Neural-network predictions for real and hypothetical materials.

Pb(111) on Nb2C(0001) (anti-CdI2 structure) | ML-r²SCAN+rVV10 (remark: this method failed a lab check) | work of separation W$_{sep}$ 2.68 J/m^2
InGaSb$_2$(100) [zincblende (110)]/zinc pyrovanadate (021) | ML-r²SCAN+rVV10 (remark: this method failed a lab check) | work of separation W$_{sep}$ 0.57 J/m^2
crystalline TaWC2 on amorphous HfO2 with 4.5 O/nm² between them | ML-r²SCAN (remark: a learned potential made the glass) | unrelaxed work of separation 2.96 J/m^2
TaFeBa$_2$O$_6$ (P2$_1$/c), (010) face, from the bulk band edges | ML-r²SCAN+U | ionisation energy 6.35 eV
silver(100) contact to single-layer zirconium disulfide | ML-r²SCAN+rVV10 | unrelaxed work of separation W$_{sep}$ 0.88 J/m^2
Ba$_3$SnO(110)/β-MoTe$_2$(001) | ML-r²SCAN+rVV10 (remark: this method failed a lab check) | work of separation W$_{sep}$ 0.88 J/m^2
Ba$_{13}$Sb$_2$As$_6$O$_{33}$ (P4/nmm) | ML-r²SCANh | estimated band-gap energy 3.88 eV
HfUC$_2$ (I4$_1$/amd), neutral C-site vacancy (VC), carbon chemical potential at its upper limit | ML-r²SCAN | E$_f$ 2.00 eV
CrCsTl$_2$F$_6$ (P-1) | ML-r²SCAN+U | conduction-band effective mass 1.23 m0
C$_9$H$_4$Ag$_2$N$_2$O$_3$ (C2/c), (10-1) face, from the bulk band edges | ML-HSE | ionisation energy 5.99 eV
fcc cobalt(110) on a gallium phosphide (110) substrate | ML-r²SCAN+rVV10 with HSE06 band edges (remark: this method failed a lab check) | E$_c$ − E$_F$ at the interface 1.21 eV
scandium monosulfide (100) on a strontium sulfide (100) substrate | ML-r²SCAN+rVV10 with HSE06 band edges (remark: this method failed a lab check) | E$_c$ − E$_F$ at the interface 0.35 eV
Na2SrRhWO6 (R-3m) | ML-HSE | estimated band-gap energy 0.94 eV
GdNa$_3$Cl$_6$ (P-42$_1$m) | ML-r²SCAN+rVV10 | isotopically pure average lattice thermal conductivity at room temperature (r2SCAN, BTE) 0.68 W/(m K)
Si$_{0.43}$Hf$_{0.25}$Al$_{0.19}$Mg$_{0.13}$O$_{1.775}$ glass | ML-r²SCAN+rVV10 (remark: a learned potential made the glass) | elastic modulus 101 GPa
gallium arsenide (110)/magnesium metavanadate (001) | ML-r²SCAN+rVV10 (remark: this method failed a lab check) | work of separation W$_{sep}$ 0.38 J/m^2
HfW$_2$(100) on a scandium monoiodide (010) (Cmcm) substrate | ML-r²SCAN+rVV10 with HSE06 band edges (remark: this method failed a lab check) | E$_c$ − E$_F$ at the interface 0.44 eV
Se16H8Cl2N2O2S2 (P-1) | ML-r²SCAN+rVV10 | estimated band-gap energy 1.70 eV
HS$_2$IO$_8$ (P2$_1$) | ML-r²SCAN+U | modulus of rigidity (G) 11.5 GPa
CsCaN$_3$H$_6$ (P2$_1$/c) | ML-r²SCAN | ε$_s$ 9.1
a-HfSiO$_4$/largely disordered BeW interface, interfacial oxygen 4.5 nm⁻² | ML-r²SCAN (remark: a learned potential made the glass) | unrelaxed work of separation 1.73 J/m^2
amorphous W51H23Si26 at 1.552 g/cm³ | ML-r²SCAN+rVV10 (remark: a learned potential made the glass) | elastic modulus 132 GPa
Pd$_5$SiSb (P4/mmm), (112) face | ML-RPBE | E$_{ads}$ of OH (RPBE) -0.03 eV
Hg$_4$Ba$_3$O$_7$ (Immm) | ML-HSE (remark: without LO-TO splitting) | highest Γ-point phonon frequency 642 cm⁻¹